## strontium orthostannate (Sr₂SnO₄) [I4/mmm]
ML-r²SCAN results
ab-plane effective electron mass: 0.34 m_e

## amorphous 61GeO₂·39HfO₂
ML-r2SCAN+rVV10 results
remark: a learned potential made the glass
mean number of nearest neighbours around a cation: 5.04

## Mo₂OBr₂ [C2/m]
ML-r2SCAN+U+rVV10 results
Young's modulus: 40.2 GPa

## V₃SBr₄F₃ [Cm]
ML-r2SCAN+U+rVV10 shifted to the HSE06 gap results
predicted blueshift of the absorption onset from the bandgap: 0.065 eV

## HgRh₂Se₄ [Fd3̄m], calcium-on-mercury substitution
ML-HSE06 results
remark: further charges may be stable
Ec − ε(0/+1): 0.85 eV

## Sr₄Mo₃O₁₀ [Cm]
ML-r2SCAN+U results
Young's modulus: 194 GPa

## Ti₂Sn₃ [R3̄m]
ML-r²SCAN results
C13: 47 GPa

## Yb₆PdPt [R3̄]
ML-r²SCAN results
reflectivity at the dip wavelength: 56.3 %